Machine-learning estimates, not calculations

ML-estimated DFT-HSE06 gives a hydrogen–lithium defect pair (H$_\text{i}$–Li$_\text{In}$) in indium gallium zinc oxide in P2/m (an ordered alloy) (remark: shallow levels aren't counted) an acceptor ionization energy (0/-1) of 0.69 eV.